Estimates, from a fitted model

# ML-estimated heat of formation [eV/atom]
Tb<sub>6</sub>Zn<sub>3</sub>P<sub>4</sub>O<sub>22</sub> -3.22
Y3Mn2Ga7O17 -2.70
HfAl<sub>1.54</sub>Zn<sub>1.46</sub> (Pm-3m) -0.45
NdGa<sub>6</sub> -0.37
Sb<sub>3</sub>F -0.66
SnH<sub>6</sub>SO<sub>7</sub> -1.27
InPd5 -0.32
CdTeO4 -1.27